Estimates, from a fitted model

Columns: ML-estimated thermal conductivity [W/(m K)]; ML-estimated energy of formation [eV/at.]; ML-estimated modulus of elasticity [GPa]
CrIO (#59), 6.3 -1.5 56
ClTaSeO, 2.60 -1.8 69
Tl0.94Mo2.7In0.3Se3 (#176), 1.31 -0.46 46.4
NaTe2Fe3H6O14, 3.09 -1.4 113
FeAlSn, 9.3 -0.12 151
ZnTeAs6S15, 1.36 -0.19 25.4
TaAsPd, 3.44 -0.48 154
Zn0.84Be0.032Cd0.008Mg0.12Se, 3.64 -0.9 71